Rough figures, taken from calculations and perturbed at random

Formula & Symmetry & Case & Functional & Remark & Result \\
\hline
monoclinic HfO2 & - & S on O's site next to Zr on Hf's site & approximate HSE06 & - & thermodynamic 0/-1 level above the valence band 5.35 eV \\
4H-SiC & P63mc & Mg substituting for Si paired with a C interstitial & approximate HSE06 & Mg_Si–C_i can rearrange into a lower defect & binding energy (positive if they attract) (Fermi level at mid-gap) 2.19 eV \\
low quartz (SiO2) & - & Al_Si substitution next to C on the O site & approximate HSE06 & Al_Si–C_O(+3) may not be converged & complex binding energy with E_F at the valence band's top 5.46 eV \\
monoclinic ZrO2 & - & substitutional magnesium on the zirconium sublattice beside a hafnium atom occupying a zirconium site & approximate HSE06 & - & location of ε(0/-2) above the valence band edge 1.87 eV \\
Hf0.5Zr0.5O2 in hafnia's polar orthorhombic form, with Hf and Zr in alternate (001) planes & - & Y on the Zr sublattice paired with one Sr atom in place of a host Hf atom at nearest-neighbour distance & approximate HSE06 & the host may rearrange around Sr_Hf–Y_Zr(0) & energy of the 0/-1 transition above the valence band top 1.34 eV \\
α-Al2O3 & - & 1NN complex of Ca on the Al sublattice with Hf occupying one Al site & approximate HSE06 & - & fixed-charge binding energy (q = -1) 0.3 eV \\
hexagonal GaN & - & one In atom in place of a host Ga atom in the first coordination shell of interstitial Ga & approximate HSE06 & the host may rearrange around In_Ga–Ga_i(-1) & binding energy (positive if they attract) (In_Ga(0) + Ga_i(+1) + 2 e⁻ → In_Ga–Ga_i(-1)) 0.13 eV \\